Estimates from a network trained on simulations:

[ML-r2SCAN+rVV10] glassy Te83Se17 (remark: a learned potential made the glass): Young modulus = 18.4 GPa
[ML-r2SCAN+rVV10] glassy Ta2O5-HfO2-SnO2 (36.1 mol% Ta2O5 and 13.6 mol% SnO2, balance HfO2) (remark: a learned potential made the glass): Young modulus = 112 GPa
[ML-r2SCAN+rVV10] glassy TiO2-SiO2 (40 mol% SiO2, balance TiO2) (remark: a learned potential made the glass): Young modulus = 82 GPa
[ML-r2SCAN meta-GGA] amorphous Al67Cu33 (remark: a learned potential made the glass; the modulus is about 15% above a fully relaxed glass's): Young modulus = 105 GPa
[ML-r2SCAN+rVV10] glassy Sb58S24Ge10Se8 (remark: a learned potential made the glass): Young modulus = 28.1 GPa
[ML-r2SCAN+rVV10] glassy Si74N23O3 (mass density 2.537 g cm⁻³) (remark: a learned potential made the glass): Young modulus = 143 GPa
[ML-r2SCAN+rVV10] glassy Nb2O5-doped Al2O3 (13 mol% Nb2O5) (remark: a learned potential made the glass): Young modulus = 153 GPa
[ML-r2SCAN+rVV10] amorphous Zr73Sc27 oxide (remark: a learned potential made the glass): Young modulus = 141 GPa
[ML-r2SCAN meta-GGA] amorphous Fe32Co44B15Zr9 (remark: a learned potential made the glass; the modulus is about 15% above a fully relaxed glass's): Young modulus = 157 GPa
[ML-r2SCAN+rVV10] glassy ZrO2-P2O5-Ta2O5 (28.4 mol% P2O5 and 13.5 mol% Ta2O5, balance ZrO2) (remark: a learned potential made the glass): Young modulus = 78 GPa
[ML-r2SCAN+rVV10] glassy S59Ge29Te12 (remark: a learned potential made the glass): Young modulus = 15.2 GPa
[ML-r2SCAN+rVV10] glassy Si0.45Lu0.38Zr0.17ON0.54 (remark: a learned potential made the glass): Young modulus = 124 GPa
[ML-r2SCAN+rVV10] glassy Al2O3-SiO2-Ga2O3 (30.5 mol% SiO2 and 2.5 mol% Ga2O3, balance Al2O3) (remark: a learned potential made the glass): Young modulus = 139 GPa
[ML-r2SCAN meta-GGA] melt-quenched amorphous W0.8Ta0.1B0.1 (remark: a learned potential made the glass; the modulus is about 15% above a fully relaxed glass's): Young modulus = 233 GPa
[ML-r2SCAN meta-GGA] melt-quenched amorphous Ni62B23W15 (remark: a learned potential made the glass; the modulus is about 15% above a fully relaxed glass's): Young modulus = 169 GPa
[ML-r2SCAN+rVV10] glassy TeO2-Al2O3-ZrO2 (22.9 mol% ZrO2 and 20.5 mol% Al2O3, balance TeO2) (remark: a learned potential made the glass): Young modulus = 72 GPa
[ML-r2SCAN+rVV10] amorphous Fe40Si26Ni34 at 2.604 g/cm³ (remark: a learned potential made the glass): Young modulus = 198 GPa
[ML-r2SCAN+rVV10] amorphous Ge50Se47S3 (remark: a learned potential made the glass): Young modulus = 30.2 GPa
[ML-r2SCAN+rVV10] glassy BaO-TiO2-Ta2O5-SiO2 (24.7 mol% TiO2, 11.8 mol% SiO2 and 7.5 mol% Ta2O5, balance BaO) (remark: a learned potential made the glass): Young modulus = 54 GPa
[ML-r2SCAN+rVV10] glassy Lu2O3-Al2O3 (49 mol% Al2O3, balance Lu2O3) (remark: a learned potential made the glass): Young modulus = 127 GPa
[ML-r2SCAN+rVV10] amorphous P38Sb38Se24 (remark: a learned potential made the glass): Young modulus = 28.5 GPa
[ML-r2SCAN+rVV10] glassy GeO2/In2O3-doped ZnO (21.4 mol% GeO2 and 2 mol% In2O3) (remark: a learned potential made the glass): Young modulus = 86 GPa
[ML-r2SCAN+rVV10] glassy TiO2-Nb2O5-Y2O3 (19.9 mol% Nb2O5 and 17.1 mol% Y2O3, balance TiO2) (remark: a learned potential made the glass): Young modulus = 108 GPa
[ML-r2SCAN+rVV10] glassy Zr0.64In0.22P0.14O1.38N0.39 (remark: a learned potential made the glass): Young modulus = 123 GPa